Estimates from a network trained on simulations for possibly hypothetical materials (not first-principles results)

* Cd$_{0.25}$Mg$_{0.75}$S$_{0.0625}$Se$_{0.9375}$/CdSe heterostructure grown on Ge(001): ML-HSE06+SOC (remark: this method failed a lab check) hole barrier from the first layer into the second -0.67 eV
* In$_{0.5}$Al$_{0.125}$Ga$_{0.375}$As/In$_{0.3125}$Ga$_{0.6875}$As heterostructure grown on InP(001): ML-HSE06+SOC (remark: this method failed a lab check) hole barrier from the first layer into the second -0.14 eV
* Mo2 Se5 (120) (P1, triclinic): ML-r²SCAN ionization energy 5.26 eV
* RbPb2IO6 (P21/c): ML-r²SCAN hole mass 3.7 m_e
* Mg3GaCo3Rh (I-4m2): ML-r²SCAN shear modulus 55 GPa
* NbC (P-6m2), (11-20) surface: ML-GGA-PBEsol surface energy 3.02 J/m²
* Ir4 Mg8 Sc1 (103) (I4/mmm, tetragonal): ML-r²SCAN surface energy 1.33 J/m²
* In$_{0.3125}$Al$_{0.5}$Ga$_{0.1875}$As/In$_{0.125}$Al$_{0.875}$As$_{0.25}$Sb$_{0.75}$ heterostructure grown on InP(001): ML-HSE06+SOC (remark: this method failed a lab check) electron barrier from the first layer into the second 0.36 eV